Approximate values from a learned model

formula; space group; case; functional; remark; result
triclinic CaAl2SiO6; #1; calcium-on-aluminum antisite (Ca(Al)); ML-HSE; further charges may be stable; donor level (0/+1) above Ev 0.55 eV
cubic MgCdCr4Se8; #216; -; ML-r²SCAN and r²SCAN+rVV10; -; static k value 11.6
monoclinic CaSb3Y2Se6; #12; -; ML-r²SCAN+rVV10; -; K0 46.5 GPa
(0 0 1) monoclinic MgAl2Ga3SnN7 surface; #5; -; ML-r²SCAN; -; surface energy 2.19 J m-2
film of copper cadmium tin sulfide (001) on tungsten disulfide (0001); -; -; ML-r²SCAN+rVV10 with HSE06 band edges; -; VBO (Cu2CdSnS4 − WS2) 0.26 eV
La0.8Ta0.2O1.7 in contact with 1L-WSe2; -; -; ML-r²SCAN with hybrid band edges; "a learned potential made the glass; this method failed a lab check"; CBO (La0.8Ta0.2O1.7 − WSe2) 2.92 eV
orthorhombic Ca7SiN6; #60; -; ML-HSE; -; high-frequency dielectric constant ε∞ 5.03
junction between Al0.875Ga0.125As and Al0.6875Ga0.3125As0.5625P0.4375, coherently strained to (110)-oriented GaAs; -; -; ML-HSE06 + spin-orbit coupling; this method failed a lab check; CBO (Al0.6875Ga0.3125As0.5625P0.4375 − Al0.875Ga0.125As) -0.02 eV
bilayer NbWS4; -; -; ML-r²SCAN+rVV10; this method failed a lab check; work of separation W_sep 0.381 J m-2
HfTiNb3; Cmcm; -; ML-r²SCAN; -; shear modulus μ 32.0 GPa
tetragonal Sc9Ga3Cr2; #123; -; ML-r²SCAN; -; ΔEf -0.28 eV/atom
I-42m Cu2HgSiTe4(001) on Pn-3m Fe2O(110), fit 2; -; -; ML-r²SCAN+rVV10 with HSE06 band edges; -; VBO (Cu2HgSiTe4 − Fe2O) 0.50 eV
melt-quenched amorphous lanthanum silicon titanium oxide (La0.59Si0.28Ti0.13O1.705); -; -; ML-r²SCAN; a learned potential made the glass; formation energy per atom (ΔEf) -3.45 eV/atom
monoclinic SrYF5; #15; oxygen-for-fluorine substitution (O(F)); ML-HSE; further charges may be stable; acceptor level (-1/0) above Ev 3.98 eV
monoclinic Y4Zr4SnSbTe12; #12; -; ML-r²SCAN+rVV10; -; estimated bandgap energy 0.00 eV
rhombohedral Sb2Te3; #166; rhenium-for-tellurium substitution (Re(Te)), in the growth limit that most favours this defect; ML-r²SCAN+rVV10 with HSE06 band edges; further charges may be stable; defect formation energy at mid-gap 2.84 eV
tetragonal BaNi6As2; #123; -; ML-r²SCAN; -; estimated bandgap energy 0.00 eV
film of cuprous chromite (01-12) on tetragonal barium titanate (100); -; -; ML-r²SCAN+rVV10 with HSE06 band edges; -; VBO (CuCrO2 − BaTiO3) 1.91 eV
GdBAl22Ge6O48; P1; -; ML-r²SCAN; -; shear modulus μ 113 GPa
orthorhombic Mg2AlGe2As; #62; -; ML-HSE; -; estimated bandgap energy 0.03 eV
amorphous SiO2–HfO2 dielectric stack whose Eu–Gd–O interlayer contains 10.9×10¹⁴ cations per square centimetre (50% Eu and 50% Gd); -; -; ML-r²SCAN; "a learned potential made the glass; this method failed a lab check; the HfO2 is largely crystalline"; ΔVt -0.451 V
Na6Ho(BO3)3; P21/c; Ho on Na's site; ML-r²SCAN with HSE06 band edges; "further charges may be stable; 4f levels left out"; donor level (0/+1) above Ev 4.98 eV
TaV2 on AlGaAs2(001); -; -; ML-r²SCAN with HSE06 band edges; this method failed a lab check; n-type Schottky barrier 0.95 eV
CsLa3Sc8Sb2Te11; C2/m; (20-1) surface; ML-RPBE; -; RPBE ΔE_ads(*N) -0.26 eV